At the ML-QSGW level, BaCuP [P2_13, No. 198] shows an estimated band gap of 1.2 eV. According to ML-r2SCAN meta-GGA, the (001) facet of Ni3Pd2Pt6 [C2, No. 5] has an electron work function of 5.1 eV. According to ML-HSE06 + SOC, In0.5625Ga0.4375As/Zn0.4375Cd0.5625Se on InP(001) (remark: this method failed a lab check) has a ΔEv (In0.5625Ga0.4375As relative to Zn0.4375Cd0.5625Se) of 0.8 eV. At the ML-r2SCAN meta-GGA level, Mg6AgGa5 [Cmmm, No. 65] shows a bare plasma frequency ωpl of 8.4 eV. At the ML-r2SCAN+U level, Pr8Ag3B8ClO22F6 [Pc, No. 7] (remark: 4f levels left out) shows an estimated band gap of 3.6 eV. At the ML-r2SCAN meta-GGA level, crystalline Zr3PdC4 on amorphous HfO2 with 4.5 O/nm² between them (remark: a learned potential made the glass; this method failed a lab check) shows an effective metal work function of 3.7 eV. According to ML-r2SCAN with HSE06 band edges, Cu2Sb on ZnTe(110) (remark: this method failed a lab check) has an n-type Schottky barrier height of 1.2 eV. At the ML-HSE06 + SOC level, the In0.8125Al0.1875As0.4375P0.5625/In0.0625Al0.9375As heterojunction (substrate: GaAs0.8125Sb0.1875(001)) (remark: this method failed a lab check) shows a ΔEc (In0.0625Al0.9375As relative to In0.8125Al0.1875As0.4375P0.5625) of 0.3 eV. At the ML-r2SCAN+rVV10 level, Ir (111) on a BaO-terminated cubic perovskite-structured BaZrO3 (001) substrate (remark: this method failed a lab check) shows an ideal work of separation (W_sep) of 0.8 J m⁻². At the ML-r2SCAN meta-GGA level, the (110) facet of SrBiO(BO3) [Pccn, No. 56] (from the bulk band edges) shows a valence band maximum below the vacuum level of 5.8 eV. According to ML-r2SCAN meta-GGA, MgFe4Rh5 [P4/mmm, No. 123] has a bare plasma frequency ωpl of 4.5 eV. According to ML-HSE06 + SOC, the Al0.1875Ga0.8125As/GaAs0.3125Sb0.6875 heterojunction (substrate: GaAs(001)) (remark: this method failed a lab check) has a ΔEv (Al0.1875Ga0.8125As relative to GaAs0.3125Sb0.6875) of -1.0 eV. At the ML-r2SCAN meta-GGA level, a-Fe59Pb19N22 (remark: a learned potential made the glass) shows a formation energy of 0.1 eV/atom. At the ML-r2SCAN meta-GGA level, Ca2CuIn [Fmmm, No. 69] shows a bare plasma frequency ωpl of 4.4 eV. According to ML-r2SCAN+rVV10, Y71Ni29 amorphous alloy (density 2.417 g/cm³) (remark: a learned potential made the glass) has a tensile modulus of 52 GPa. At the ML-r2SCAN+rVV10 level, MgAl2C2 (0001) (P-3m1) on a NbRu (101) (P4/mmm) substrate (remark: this method failed a lab check) shows a separation work of 2.9 J m⁻².